Learned estimates of DFT results for materials that may not exist (not simulated directly).

Ge(100) with a SrBi₂Ta₂O₉(100) overlayer, fit 3; ML-r²SCAN+rVV10 with HSE06 band edges; hole barrier from SrBi₂Ta₂O₉ into Ge -3.25 eV
MoO₃(100) with a MgCN₂(011̄2) overlayer; ML-r²SCAN+rVV10 with HSE06 band edges; hole barrier from MgCN₂ into MoO₃ 2.59 eV
Sb₂Te₂Se(0001) with a GaSb(110) overlayer; ML-r²SCAN+rVV10 with HSE06 band edges; hole barrier from GaSb into Sb₂Te₂Se 0.29 eV
Cmc21 Si2N2O(110) on Pnma SrV2O6(001), fit 3; ML-r²SCAN+rVV10 with HSE06 band edges; hole barrier from Si₂N₂O into SrV₂O₆ 1.41 eV